Machine-learning estimates, not calculations

| Compound | Method | Remark | Work of separation [J/m²] |
|---|---|---|---|
| Pd<sub>2</sub>Si(0001) (Fe2P structure) with a TiAl(101) overlayer | ML-estimated r²SCAN+rVV10 | this method has passed no lab check, and failed one on pairs that react | 3.32 |
| W<sub>2</sub>B(101) (CuAl2 structure) with a RuAl(110) overlayer | ML-estimated r²SCAN+rVV10 | this method has passed no lab check, and failed one on pairs that react | 4.78 |
| hexagonal WC(10-10) with a tetragonal Ti<sub>2</sub>N(110) overlayer | ML-estimated r²SCAN+rVV10 | - | 5.04 |
| P63/mmc Nb2GaC(0001) on P-4m2 AlGaAs2(112) [zincblende (110)] | ML-estimated r²SCAN+rVV10 | this method failed a lab check: work of separation | 2.95 |
| B2 NdCd(110) with a cubic TiN(100) overlayer | ML-estimated r²SCAN+rVV10 | - | 1.54 |
| cubic pyrochlore Ca<sub>2</sub>Ta<sub>2</sub>O<sub>7</sub>(100) with a cubic LuRh<sub>2</sub>(100) overlayer | ML-estimated r²SCAN+rVV10 | this method failed a lab check: work of separation | 2.52 |
| cubic GaN(100) with a fcc Cu(100) overlayer | ML-estimated r²SCAN+rVV10 | this method failed a lab check: work of separation | 3.42 |
| body-centered cubic Na(110) with a cubic LaB<sub>6</sub>(111) overlayer | ML-estimated r²SCAN+rVV10 | - | 0.94 |
| I4/mcm TiSb2(110) on P42/mnm TaO2(101) | ML-estimated r²SCAN+rVV10 | - | 1.92 |
| tetragonal Ga<sub>2</sub>AsP(112) [zincblende (110)] with a cubic Ge(110) overlayer | ML-estimated r²SCAN+rVV10 | - | 2.2 |
| C2/c Ba2ZnO3(001) on I4/mmm Bi2O2Se(103) | ML-estimated r²SCAN+rVV10 | - | 1.02 |
| PtCoO<sub>2</sub>(11−20) (delafossite structure) with a K(110) overlayer | ML-estimated r²SCAN+rVV10 | this method has passed no lab check, and failed one on pairs that react | 1.28 |
| Pm-3m ZrRu(110) on I4/mmm In(101) | ML-estimated r²SCAN+rVV10 | - | 2.64 |
| rhombohedral Bi(0001) with a tetragonal TiGa<sub>3</sub>(001) overlayer | ML-estimated r²SCAN+rVV10 | - | 1.12 |
| cubic ZrRu(100) with a cubic Ir(100) overlayer | ML-estimated r²SCAN+rVV10 | - | 5.98 |
| I41/amd Mo2N(001) on Amm2 La4O4Se3(100) | ML-estimated r²SCAN+rVV10 | this method failed a lab check: work of separation | 1.47 |
| TaN(11-20) [P-6m2] with a NaCl-type NdS(100) overlayer | ML-estimated r²SCAN+rVV10 | - | 2.08 |
| monoclinic TiO(20-1) with an orthorhombic Cu<sub>2</sub>SnTe<sub>3</sub>(010) overlayer | ML-estimated r²SCAN+rVV10 | - | 1.57 |
| Fd-3m ZrMo2(111) on Pm-3m TbMg(100) | ML-estimated r²SCAN+rVV10 | - | 3.35 |
| tetragonal FePt(001) with a tetragonal Nb<sub>4</sub>O<sub>5</sub>(101) overlayer | ML-estimated r²SCAN+rVV10 | - | 2.68 |
| Pnnm RuSb2(101) on P43212 Y2Ge2O7(001) | ML-estimated r²SCAN+rVV10 | - | 0.88 |
| cubic PbF<sub>2</sub>(110) with a trigonal SiO<sub>2</sub>(10-11) overlayer | ML-estimated r²SCAN+rVV10 | - | 1.59 |
| Zr-terminated ZrB<sub>2</sub>(0001) (aluminium diboride structure) with a V(110) overlayer | ML-estimated r²SCAN+rVV10 | this method has passed no lab check, and failed one on pairs that react | 4.44 |
| λ-NdBO<sub>3</sub>(011) with a hexagonal Sr(0001) overlayer | ML-estimated r²SCAN+rVV10 | this method failed a lab check: work of separation | 1.1 |
| cubic ScS(100) with a hcp Er(10-10) overlayer | ML-estimated r²SCAN+rVV10 | - | 1.62 |
| antifluorite Na<sub>2</sub>O(111) with a 1T-PtTe<sub>2</sub>(0001) overlayer | ML-estimated r²SCAN+rVV10 | this method failed a lab check: work of separation | 0.42 |
| LaB<sub>6</sub>(111) (calcium hexaboride structure) with a Co(0001) overlayer | ML-estimated r²SCAN+rVV10 | this method has passed no lab check, and failed one on pairs that react | 2.7 |
| orthorhombic Na<sub>2</sub>PtO<sub>2</sub>(001) with an orthorhombic GdScO<sub>3</sub>(001) overlayer | ML-estimated r²SCAN+rVV10 | - | 1.07 |
| cubic KCl(110) with a face-centered cubic Pb(100) overlayer | ML-estimated r²SCAN+rVV10 | this method failed a lab check: work of separation | 0.26 |
| Im-3m K(100) on P4/nmm InBi(001) | ML-estimated r²SCAN+rVV10 | - | 0.99 |
| hexagonal TaB<sub>2</sub>(0001) with a D8m V<sub>5</sub>Si<sub>3</sub>(101) overlayer | ML-estimated r²SCAN+rVV10 | - | 4.87 |
| hexagonal AlN(0001)B with a cubic La(111) overlayer | ML-estimated r²SCAN+rVV10 | this method failed a lab check: work of separation | 2.55 |